Rough figures, taken from calculations and perturbed at random

ordered Hf$_{0.5}$Zr$_{0.5}$O$_2$ [Pc], defect pair of a vacancy on the hafnium sublattice and a vacancy on the oxygen sublattice, an ordered alloy / approximate HSE06 hybrid DFT / (2-/3-) charge transition level above the VBM 5.07 eV
4H-SiC, defect pair of oxygen on the carbon site and scandium on the silicon site / approximate HSE06 hybrid DFT / (0/-) charge transition level above the VBM 2.71 eV
InGaZnO$_4$ [P2/m], zinc antisite on the gallium site, an ordered alloy / approximate HSE06 hybrid DFT / (0/-) charge transition level above the VBM 0.42 eV
wurtzite GaN [P63mc], Ca on Ga's site next to a vacancy of Ga / approximate HSE06 hybrid DFT (remark: the host may rearrange around Ca_Ga–v_Ga(0); Ca_Ga–v_Ga can rearrange into a lower defect) / association energy for neutral defects (positive if bound) 1.94 eV